Estimated by a model fitted to DFT

According to ML-r²SCAN+rVV10, CuInSe₂(110) [I-42d] grown on BiSe₂(100) [C2/m] has a W_sep of 0.7 J/m^2.
At the ML-r²SCAN+rVV10 level, Zr₂Si(101) [I4/mcm] grown on Pd₂Si(10-10) [P-62m] shows a W_sep of 3.8 J/m^2.
According to ML-r²SCAN+rVV10, MoTe₂(0001) [P6₃/mmc] grown on RbLuS₂(10-11) [R-3m] has a W_sep of 0.2 J/m^2.
According to ML-r²SCAN+rVV10, W(110) [Im-3m] grown on NdRhO₃(100) [Pnma] (remark: this method failed a lab check: work of separation) has a W_sep of 4.2 J/m^2.